| compound | symmetry | case | theory | remark | result |
|---|---|---|---|---|---|
| largely disordered Ta3Ba in contact with a-Al2O3 | - | - | ML-r2SCAN meta-GGA | a learned potential made the glass | work of separation W_sep without relaxation 3.15 J m-2 |
| In0.125Al0.125Ga0.75As0.375P0.625/Al0.5Ga0.5As0.375Sb0.625 heterostructure on a (110) GaAs substrate | - | - | ML-HSE06 + spin-orbit coupling | this method failed a lab check | valence-band offset (first layer minus the second layer) -0.92 eV |
| C9H14BiBa3O10 | P-1 | - | ML-r²SCAN+rVV10 | - | hole effective mass m_h* 9.6 m0 |
| hafnium scandium tin antimonide (Hf7Sc3SnSb6) | P63/mcm | (10-10) face | ML-RPBE | - | E_ads(N) from RPBE -2.10 eV |
| intermetallic ZrRh5In4 | P4/mmm | - | ML-r2SCAN meta-GGA | - | intraband plasma frequency 3.83 eV |
| silver uranium bromide (AgUBr6) | P-31m | - | ML-r²SCAN+rVV10 | - | CBM effective mass 7.8 m0 |
| Nb-Ta metallic glass (35 at.% Ta, balance Nb) | - | - | ML-r²SCAN+rVV10 | a learned potential made the glass | mass density 10.88 g/cm3 |
| As2IrRuS2 | Pccn | - | ML-HSE06 hybrid DFT | - | high-frequency dielectric constant ε_∞ 14.0 |
| Zr3Ti3Co2Sn4O18 | P4mm | neutral vacancy on the oxygen sublattice, in the oxygen-rich limit | ML-r²SCAN+U | - | formation enthalpy 4.73 eV |
| In0.75Al0.25As/GaSb on In0.875Al0.125As(001) | - | - | ML-HSE06 + spin-orbit coupling | this method failed a lab check | conduction-band offset (second layer minus the first layer) 0.65 eV |
| TlCo3(BO3)4 | P1 | - | ML-r²SCAN+rVV10 | - | E_f -1.82 eV/atom |
| Fe7Cu8Ni4Sn14O47 | P1 | neutral vacancy on the oxygen sublattice, in the oxygen-rich limit | ML-r²SCAN+U | - | formation enthalpy 3.08 eV |
| BaMgNb2Ge4N10 | P21 | - | ML-r2SCAN meta-GGA | - | mean κ_lat at 300 K with no phonon–isotope scattering (r2SCAN phonon BTE) 4.2 W/(m·K) |
| intermetallic Mn3Rh5 | Amm2 | (011) face | ML-r2SCAN meta-GGA | - | work function φ 4.36 eV |
| Sc(0001) on LiNbO3(11−20) (lithium niobate structure) | - | - | ML-r²SCAN+rVV10 with HSE06 band edges | - | n-type barrier height 0.62 eV |
| O2NI | Pnma | - | ML-HSE06 hybrid DFT | - | high-frequency dielectric constant ε_∞ 3.69 |
| magnesium aluminum copper phosphide (Mg2Al3Cu4P3) | I-42d | (116) face | ML-r2SCAN meta-GGA | - | γ_surf 0.94 J m-2 |
| a-Se-Ge-Ga (28 at.% Ge and 16 at.% Ga, balance Se) | - | - | ML-r²SCAN with HSE06's shift | a learned potential made the glass; this method failed a lab check | predicted optical band gap (Tauc) 1.24 eV |
| intermetallic Ba2Pt5Cu5 | Pmmm | - | ML-r2SCAN meta-GGA | - | predicted band-gap energy 0.00 eV |
| tetragonal BaAu2O4(110)/cubic ZnGa2O4(100) | - | - | ML-r²SCAN+rVV10 with HSE06 band edges | - | valence-band offset (film minus the substrate) 1.32 eV |
| YHoTh4Ag2Te12 | P-1 | - | ML-r2SCAN meta-GGA | - | r2SCAN electronic dielectric constant 9.3 |
| LaIrC | Fm-3m | - | ML-r2SCAN meta-GGA | - | E_f -0.38 eV/atom |
| RbPuGeTe3 | P21/m | (100) face | ML-r²SCAN+rVV10 | - | γ_surf 0.32 J m-2 |
| nickel palladium phosphide (Ni2Pd4P3) | Amm2 | - | ML-r2SCAN meta-GGA | - | E_f -0.46 eV/atom |